ML estimates for real and hypothetical materials

According to ML-r²SCAN shifted to the HSE06 gap, rhombohedral Bi2CdSe4 (R-3m, no. 166) has an estimated offset of the absorption onset above the band gap of 0.43 eV. At the ML-r²SCAN shifted to the HSE06 gap level, monoclinic Dy14Mg20Se7S34 (Cc, no. 9) (remark: 4f levels left out) shows an estimated offset of the absorption onset above the band gap of 0.57 eV. According to ML-r²SCAN shifted to the HSE06 gap, rhombohedral CrSn3(AsO4)6 (R3, no. 146) has an estimated offset of the absorption onset above the band gap of 0.00 eV. According to ML-r²SCAN+U shifted to the HSE06 gap, trigonal NiZrF6 (P-31c, no. 163) has an estimated offset of the absorption onset above the band gap of 0.06 eV. According to ML-r²SCAN shifted to the HSE06 gap, rhombohedral LaIn2CrS6 (R3, no. 146) has an estimated offset of the absorption onset above the band gap of 0.15 eV. At the ML-r²SCAN shifted to the HSE06 gap level, monoclinic YO(OH) (P21/m, no. 11) shows an estimated offset of the absorption onset above the band gap of 0.22 eV. According to ML-r²SCAN+rVV10 shifted to the HSE06 gap, orthorhombic Fr5BiSeIBr5 (Pnma, no. 62) has an estimated offset of the absorption onset above the band gap of 0.09 eV. According to ML-r²SCAN+rVV10 shifted to the HSE06 gap, Rb4NaPa2TlSe4S4 (C2/m) has an estimated offset of the absorption onset above the band gap of 0.39 eV. According to ML-r²SCAN+rVV10 shifted to the HSE06 gap, hexagonal In4Te3S (P63mc, no. 186) has an estimated offset of the absorption onset above the band gap of 0.21 eV. At the ML-r²SCAN shifted to the HSE06 gap level, orthorhombic RbIn3P6O20 (C2221, no. 20) shows an estimated offset of the absorption onset above the band gap of 0.87 eV. According to ML-r²SCAN shifted to the HSE06 gap, orthorhombic BaY2S4 (Pnma, no. 62) has an estimated offset of the absorption onset above the band gap of 0.75 eV. According to ML-r²SCAN+rVV10 shifted to the HSE06 gap, trigonal CsRbSi2Bi2 (P3m1, no. 156) has an estimated offset of the absorption onset above the band gap of 0.25 eV. According to ML-r²SCAN+U shifted to the HSE06 gap, monoclinic Ca16Nb8FeCo7O48 (P21, no. 4) has an estimated offset of the absorption onset above the band gap of 0.23 eV. According to ML-r²SCAN+rVV10 shifted to the HSE06 gap, monoclinic Rb2Si2Se5 (C2/c, no. 15) has an estimated offset of the absorption onset above the band gap of 0.20 eV. According to ML-r²SCAN shifted to the HSE06 gap, hexagonal K16CaMg7SiSn7 (P63/mmc, no. 194) has an estimated offset of the absorption onset above the band gap of 0.29 eV. At the ML-r²SCAN shifted to the HSE06 gap level, triclinic Na6ScF12 (P1, no. 1) shows an estimated offset of the absorption onset above the band gap of 0.03 eV.